Machine-learning estimates, not calculations

compound  functional  remark  result
YIr₂(110) [Fd-3m]/LaPd₃(110) [Pm-3m] interface  ML-estimated r2SCAN+rVV10  -  work of interfacial separation 3.74 J/m²
InSe(0001) [P-6m2]/Ba₂OTe(001) [P4/nmm] interface  ML-estimated r2SCAN+rVV10  -  work of interfacial separation 0.31 J/m²
NdSb(100) [Fm-3m]/Ni₂In₃(01-11) [P-3m1] interface  ML-estimated r2SCAN+rVV10  -  work of interfacial separation 1.22 J/m²
KPrS₂(0001) [R-3m]/CdSe(0001)A [P6₃mc] interface  ML-estimated r2SCAN+rVV10  -  work of interfacial separation 0.36 J/m²
CuAl₂(101) [I4/mcm]/SnO₂(100) [P4₂/mnm] interface  ML-estimated r2SCAN+rVV10  this method failed a lab check: work of separation  work of interfacial separation 2.66 J/m²
P42/mnm CrO2(100) on Pm-3m RuAl(100)  ML-estimated r2SCAN+rVV10  -  work of interfacial separation 3.19 J/m²
Ir₂Si(001) [Pnma]/KBrO₃(11-20) [R3m] interface  ML-estimated r2SCAN+rVV10  this method failed a lab check: work of separation  work of interfacial separation 1.36 J/m²
RuB₂(110)/Ru(0001) interface  ML-estimated r2SCAN+rVV10  this method has passed no lab check, and failed one on pairs that react  work of separation (WoS) 4.58 J/m²
Fm-3m La(110) on P213 PtAl(100)  ML-estimated r2SCAN+rVV10  -  work of interfacial separation 2.67 J/m²
Ru(0001) [P6₃/mmc]/SrGd₂O₄(001) [Pnma] interface  ML-estimated r2SCAN+rVV10  this method failed a lab check: work of separation  work of interfacial separation 1.62 J/m²
Cu₃VS₄(110) [P-43m]/InNbO₄(110) [P2/c] interface  ML-estimated r2SCAN+rVV10  -  work of interfacial separation 0.98 J/m²
AlSb(100) [F-43m]/OsSb₂(010) [Pnnm] interface  ML-estimated r2SCAN+rVV10  -  work of interfacial separation 1.5 J/m²
AgGaSe₂(110) [I-42d]/AgAlSe₂(110) [I-42d] interface  ML-estimated r2SCAN+rVV10  -  work of interfacial separation 0.91 J/m²
AcH₂(111) [Fm-3m]/SnSe(010) [Cmcm] interface  ML-estimated r2SCAN+rVV10  this method failed a lab check: work of separation  work of interfacial separation 0.83 J/m²
YGa₂(10-11) [P6/mmm]/Nb₆C₅(021) [C2/m] interface  ML-estimated r2SCAN+rVV10  -  work of interfacial separation 2.47 J/m²
Pm-3m LuMg(111) on P42/mnm IrO2(110)  ML-estimated r2SCAN+rVV10  -  work of interfacial separation 5.47 J/m²
ZrMo₂(100) [Fd-3m]/MgSc₂S₄(100) [Fd-3m] interface  ML-estimated r2SCAN+rVV10  this method failed a lab check: work of separation  work of interfacial separation 2.82 J/m²
P63/mmc Ti2InN(0001) on Fm-3m GeTe(111)  ML-estimated r2SCAN+rVV10  this method failed a lab check: work of separation  work of interfacial separation 2.88 J/m²
CuAlTe₂(110) [I-42d]/NaAlF₄(010) [Cmcm] interface  ML-estimated r2SCAN+rVV10  -  work of interfacial separation 0.16 J/m²
Ta₃Al₂C(110) [P4₁32]/Ba₃As₁₄(010) [P2₁/c] interface  ML-estimated r2SCAN+rVV10  this method failed a lab check: work of separation  work of interfacial separation 2.22 J/m²
ScPt₃(111) [Pm-3m]/GeO₂(10-10) [P3₁21] interface  ML-estimated r2SCAN+rVV10  this method failed a lab check: work of separation  work of interfacial separation 3.06 J/m²
Pnma IrSi(010) on Fd-3m Ag2MoO4(111)  ML-estimated r2SCAN+rVV10  this method failed a lab check: work of separation  work of interfacial separation 1.46 J/m²
ScAl₃(100) [Pm-3m]/CuAl(10-1) [C2/m] interface  ML-estimated r2SCAN+rVV10  -  work of interfacial separation 2.41 J/m²
MnIr(110) [P4/mmm]/AgScSe₂(10-12) [P-3m1] interface  ML-estimated r2SCAN+rVV10  this method failed a lab check: work of separation  work of interfacial separation 2.09 J/m²